Estimated by a model fitted to DFT

Q: What does ML-estimated HSE06 give for substitutional niobium on the hafnium sublattice next to a lithium atom at an interstitial site in monoclinic HfO2?
A: The binding energy (positive if they attract) (Fermi level at the conduction band's bottom) is 0.12 eV.

Task: estimate the ML-predicted HSE06 result for the P_S-Si_Mo complex in bulk 2H-MoS2.
Answer: binding energy at E_F = the valence band's top 0.63 eV

Q: What does estimated HSE06 give for a nearest-neighbor pair of substitutional C on the Se sublattice and Br substituting for Se in zinc-blende ZnSe (F-43m)?
A: The binding energy (positive if they attract) (Br_Se(+1) + C_Se(-2) → Br_Se–C_Se(-1)) is 0.84 eV.

Task: estimate the ML-estimated HSE06 result for P on the C site paired with the Si vacancy in 4H-SiC.
Answer: binding energy, neutral complex from neutral partners 4.29 eV